Rough figures, taken from calculations and perturbed at random.

Within the approximate hybrid DFT (HSE06) approximation, the migration energy along [0 1 0] for zirconium interstitial migration in θ-aluminium oxide (C2/m, 4+ charge state) (remark: r2SCAN's barrier changed by +0.51 eV from the smaller supercell to the larger, so it may not be converged in the cell's size; In r2SCAN a form with the displaced host atom further from the guest, or the host further rearranged, lies up to 0.3 eV below the lowest compact form) takes the value 2.10 eV.
Result for phosphorus interstitial migration in α-quartz germanium oxide (P3121, 5+ charge state), approximate hybrid DFT (HSE06) level, migration energy along [0 0 1]: 2.21 eV.
Applied to Ru migration by the interstitial mechanism in BeO (P63mc, wurtzite, charge +2), approximate DFT (r2SCAN) gives the migration barrier in all three dimensions as 3.05 eV.
If approximate DFT (r2SCAN) is used for Co migration by the interstitial mechanism in SiC (P63mc, 4H, charge +1, unpaired electrons: 2), the resulting E_mig within the (0 0 1) plane is 1.88 eV.
The barrier to migration along, but not necessarily only along, [0 1 0] that approximate hybrid DFT (HSE06) assigns to zinc interstitial migration in monoclinic zirconium oxide (P21/c, neutral charge state) is about 2.89 eV.
Checked the approximate hybrid DFT (HSE06) migration barrier in all three dimensions for carbon-vacancy-assisted migration of carbon-site oxygen in diamond-cubic carbon (Fd-3m, 1- charge state, unpaired electrons: 3) (remark: The lowest form's or the saddle's largest moves, in the smaller cell and then in HSE06, add up to over 0.8 Å, so HSE06's value is less sure; If the spin changes on the way, to 1 unpaired electrons, the barrier in r2SCAN could be as low as 4.81 eV; If the spin changes on the way, to 1 unpaired electrons, the barrier in HSE06 could be as low as 5.16 eV) and got 5.88 eV.
The migration energy along [0 0 1] for He migration by the interstitial mechanism in SnO2 (P42/mnm, rutile, charge 0), according to approximate DFT (r2SCAN), is about 0.1 eV.
What does approximate DFT (r2SCAN) give for the migration energy along [0 1 0] of platinum interstitial migration in θ-aluminium oxide (C2/m, neutral charge state)? 0.57 eV.
For reference, the approximate hybrid DFT (HSE06) migration barrier in all three dimensions for silver interstitial migration in zinc(II) selenide (ZnSe) (1+ charge state) is about 0.44 eV.
The migration barrier in all three dimensions for silicon interstitial migration in rhombohedral lanthanum aluminum oxide (R-3c, 4+ charge state) (remark: r2SCAN's barrier changed by +0.31 eV from the smaller supercell to the larger, so it may not be converged in the cell's size), according to approximate DFT (r2SCAN), is about 0.84 eV.
If approximate DFT (r2SCAN) is used for Br migration by the interstitial mechanism in BN (F-43m, zinc-blende, charge +1), the resulting migration barrier in all three dimensions is about 5.3 eV.
For K migration by the interstitial mechanism in BN (F-43m, zinc-blende, charge +1), we find the approximate DFT (r2SCAN) migration barrier in all three dimensions to be 1.46 eV.
In approximate hybrid DFT (HSE06), the migration barrier in all three dimensions associated with He migration by the interstitial mechanism in GaSb (F-43m, zinc-blende, charge 0) is about 0.5 eV.
We report the approximate DFT (r2SCAN) migration barrier in all three dimensions for gold interstitial migration in corundum aluminium oxide (R-3c, 1- charge state) (remark: In r2SCAN a form with the displaced host atom further from the guest, or the host further rearranged, lies up to 0.1 eV below the lowest compact form) as 1.19 eV.
Within the approximate hybrid DFT (HSE06) approximation, the migration energy along [0 0 1] for aluminum interstitial migration in orthorhombic disilicon dinitride oxide (Cmc21, 3+ charge state) takes the value about 1.2 eV.
Property: migration barrier in all three dimensions; system: hafnium interstitial migration in cadmium(II) telluride (CdTe) (4+ charge state); approximate DFT (r2SCAN) value: 1.51 eV.
